Values estimated by a neural network for real and hypothetical materials (not simulated directly).

compound & space group & case & functional & result \\
\hline
RbBa6Sr2Ti2O12 & C2 & temperature: 300 & ML-r2SCAN & isotopically pure average lattice thermal conductivity at 300 K (r2SCAN, BTE) 1.71 W/mK \\
Mg2InPN4 & Pmn2_1 & at a temperature of 300 K & ML-r2SCAN & phonon thermal conductivity of the isotopically pure crystal 32.0 W/mK \\
Li7Cr4Ge2BS15 & Pc & at a temperature of 300 K & ML-r2SCAN & phonon thermal conductivity of the isotopically pure crystal 4.9 W/mK \\
Bi2N2Se3 & P-1 & temperature: 300 & ML-r2SCAN+rVV10 & isotopically pure average lattice thermal conductivity at 300 K (r2SCAN, BTE) 1.12 W/mK \\
Ca2MgO3 & C2/m & at a temperature of 300 K & ML-r2SCAN & phonon thermal conductivity of the isotopically pure crystal 8.4 W/mK \\
Y3CrSe6 & Pnnm & at a temperature of 300 K & ML-r2SCAN & phonon thermal conductivity of the isotopically pure crystal 1.82 W/mK \\
ZnBe3Te4 & P-43m & - & ML-r2SCAN+rVV10 & isotopically pure average lattice thermal conductivity at 300 K (r2SCAN, BTE) 30.1 W/mK \\
Ba3W2O8(TeO3) & C2/m & at a temperature of 300 K & ML-r2SCAN+U & phonon thermal conductivity of the isotopically pure crystal 1.32 W/mK \\
CuMgCoO4 & Imma & at a temperature of 300 K & ML-r2SCAN+U & phonon thermal conductivity of the isotopically pure crystal 41 W/mK \\
Li4ZnP2 & R3m & - & ML-r2SCAN & isotopically pure average lattice thermal conductivity at 300 K (r2SCAN, BTE) 2.50 W/mK \\
LiCl & Fm-3m & at a temperature of 300 K & ML-r2SCAN & phonon thermal conductivity of the isotopically pure crystal 4.6 W/mK \\
RuTeGe3O11 & P2/m & at a temperature of 300 K & ML-r2SCAN & phonon thermal conductivity of the isotopically pure crystal 28.7 W/mK \\
Zn3BeSe4 & R3m & temperature: 300 & ML-r2SCAN & isotopically pure average lattice thermal conductivity at 300 K (r2SCAN, BTE) 16.0 W/mK \\
BaGeS3 & Pnma & - & ML-r2SCAN+rVV10 & isotopically pure average lattice thermal conductivity at 300 K (r2SCAN, BTE) 1.61 W/mK \\
Na5AuSb2 & P-1 & - & ML-r2SCAN+rVV10 & isotopically pure average lattice thermal conductivity at 300 K (r2SCAN, BTE) 0.73 W/mK \\
Mg4HgS5 & R3m & at a temperature of 300 K & ML-r2SCAN & phonon thermal conductivity of the isotopically pure crystal 6.3 W/mK \\